Within ML-HSE06 + spin-orbit coupling, the Si/Si0.6875Ge0.1875Sn0.125 heterojunction, (001) orientation, at the in-plane lattice constant of Si0.53125Ge0.46875 (remark: this method failed a lab check) is found to have a barrier height for holes going from Si to Si0.6875Ge0.1875Sn0.125 of -0.41 eV.
Within an ML model of a dielectric-dependent hybrid + spin-orbit coupling, the PbZr0.75Ti0.25O3/SrZr0.25Hf0.75O3 heterojunction, (001) orientation, at the in-plane lattice constant of NdScO3 (remark: this method failed a lab check) is found to have a barrier height for holes going from PbZr0.75Ti0.25O3 to SrZr0.25Hf0.75O3 of 1.37 eV.
a film of hexagonal Ru2B3(10-11) on cubic TiNiSn(110) was studied in ML-r²SCAN+rVV10 (remark: this method failed a lab check), where its work of separation W_sep equals 3.79 J/m2.
Within ML-hybrid DFT (HSE06), magnesium nitride (Mg3N2) (P4/n) is found to have a predicted electronic band gap of 2.53 eV.
Within ML-r²SCAN+rVV10, a dilute Cu solute in arsenic (As) (R-3m) is found to have a solution enthalpy referenced to the pure solute element of 0.91 eV.
Within ML-DFT (r2SCAN), Ac2(SeO4)3 (R-3c) is found to have an ε(0) of 6.6.
A chromium substitutional on niobium (CrNb) in orthorhombic strontium bismuth niobate was studied in ML-hybrid DFT (HSE06) (remark: further charges may be stable), where its (0/−) thermodynamic transition level above the valence band edge equals 1.37 eV.
The (111) surface of Cs2PbCrCl6 (Fm-3m) was studied in ML-DFT (r2SCAN), where its ionisation energy equals 4.12 eV.